Task: estimate the ML-r2SCAN, quasi-harmonic to first order result for orthorhombic TaVB2 (tantalum vanadium boride) in Pbcm.
Answer: mean linear thermal expansion at 300 K by r2SCAN 5.1 10⁻⁶/K

Q: What does ML-r²SCAN give for rhombohedral Np3As2AuO15 in R-3m?
A: The mean electron effective mass is 7.0 m_e.

Task: estimate the ML-r²SCAN result for a (111) slab of monoclinic NiPtSb4 (nickel platinum antimonide) in P2/m.
Answer: work function 4.59 eV

Q: What does ML-r²SCAN give for a (20-21) slab of hexagonal PtSc3C2 (platinum scandium carbide) in P6_3/mmc?
A: The surface energy is 1.47 J/m2.

Task: estimate the ML model of a dielectric-dependent hybrid + SOC result for the BiScO3/Bi0.5La0.5GaO3 interface on a (001) SrSn0.5Ti0.5O3 substrate (remark: this method failed a lab check).
Answer: electron barrier from the first layer into the second 0.35 eV

Task: estimate the ML-r2SCAN+U+rVV10 result for a (010) slab of orthorhombic GdB7Te4O24 in Aea2.
Answer: ionization energy 7.70 eV

Q: What does ML-r²SCAN give for Rh3Ti on amorphous SiO2 (remark: a learned potential made the glass)?
A: The unrelaxed work of separation is 1.00 J/m².

Task: estimate the ML-r²SCAN result for orthorhombic La16Er3Cu14S34 (lanthanum erbium copper sulfide) in Aem2 (remark: 4f levels left out).
Answer: estimated band gap 0.00 eV

Task: estimate the ML-r²SCAN result for orthorhombic Y3W2N6 (yttrium tungsten nitride) in Fmmm.
Answer: shear modulus 100 GPa

Task: estimate the ML-r2SCAN with HSE06's shift result for amorphous As37Ge35Te28 (remark: a learned potential made the glass; this method failed a lab check).
Answer: estimated Tauc gap 0.47 eV

Q: What does ML-r²SCAN give for a-Sr18.2Si16.2Sc6.1O59.6 (remark: a learned potential made the glass)?
A: The estimated gap with tail states is 4.28 eV.

Task: estimate the ML-r²SCAN result for the interface between Y2C and AlSb (001).
Answer: interface energy -0.62 J/m²

Q: What does ML-r²SCAN give for a-Al2O3 with an AlPt metal gate, with 2 O/nm² at the interface (remark: a learned potential made the glass)?
A: The unrelaxed work of separation is 2.60 J/m².

Q: What does ML-r2SCAN with HSE06's shift give for amorphous Ge66Mg34 oxynitride with 45% N (remark: a learned potential made the glass; this method failed a lab check)?
A: The estimated Tauc gap is 3.44 eV.

Q: What does an ML model of a dielectric-dependent hybrid + SOC give for β-Al0.25In0.25Ga1.5O3/β-Al1.5Ga0.5O3 on β-Al1.5Ga0.5O3(−201) (remark: this method failed a lab check)?
A: The electron barrier from the first layer into the second is 1.29 eV.

Q: What does ML-r²SCAN give for Mn dissolved in Al at 450 K?
A: The free energy of segregation to grain boundaries is -0.10 eV.

Q: What does ML-HSE give for Sb_Ge in monoclinic PdGeS3 in C2/m (remark: further charges may be stable)?
A: The transition level above valence band (0/-1) is 1.75 eV.

Q: What does ML-r2SCAN+rVV10 give for a (001) slab of tetragonal Ba2Mg2Bi2O (barium magnesium bismuth oxide) in I4/mmm (from the bulk band edges)?
A: The ionization energy is 2.48 eV.

Task: estimate the ML-r²SCAN result for a (010) slab of orthorhombic Mg3WN4 (magnesium tungsten nitride) in Pmn2_1.
Answer: surface energy 1.29 J/m2

Task: estimate the ML-r²SCAN result for BaSr2Ga2Ag2 in Immm.
Answer: phonon-limited resistivity at 300 K 73 μΩ cm

Q: What does ML-GW (G0W0 from r2SCAN) give for triclinic Sr3Hf3InBN8 in P-1?
A: The estimated band gap is 2.41 eV.

Q: What does ML-r²SCAN give for N dissolved in Mo at 800 K?
A: The free energy of segregation to grain boundaries is -2.10 eV.

Q: What does ML-r²SCAN give for silver dissolved at low concentration in tetragonal elemental tin in I4_1/amd?
A: The heat of solution from its element is 0.42 eV.

Task: estimate the ML-r2SCAN+rVV10 result for F-43m SiGe(110) on P-3m1 MgI2(0001) (remark: this method failed a lab check).
Answer: work of separation 0.20 J/m²

Task: estimate the ML-r2SCAN+U result for MgTi8O16 in P1.
Answer: hole mass 10.7 m_e

Task: estimate the ML-GGA-PBEsol result for a (100) slab of monoclinic BaHfTe2 (barium hafnium telluride) in Pm.
Answer: surface energy 0.46 J/m2

Task: estimate the ML-r2SCAN with HSE06 band edges result for the interface between ZrCr2 and SiGe (001) (remark: this method failed a lab check).
Answer: electron barrier 0.52 eV

Q: What does ML-r²SCAN give for Ru and Ta on each other's sites in TaRuGe in Ima2 (charge: 0)?
A: The energy to exchange two nearby atoms is 0.79 eV.

Q: What does ML-r2SCAN+rVV10 with HSE06 band edges give for I4/mmm Ba2SnO4(001) on Pm-3m SrSnO3(100)?
A: The valence offset (film less substrate) is -0.03 eV.

Task: estimate the ML-r²SCAN result for Ba2CoAuN in P4/mmm.
Answer: mean linear thermal expansion at 300 K 12.9 ppm/K

Task: estimate the ML-r2SCAN+U result for tetragonal Cs12Th3Ti2Cr14O36 in P-42_1c.
Answer: estimated band gap 1.11 eV

Task: estimate the ML-r2SCAN+rVV10 result for amorphous Al59Hf26Ti15 oxide (remark: a learned potential made the glass).
Answer: Young's modulus 152 GPa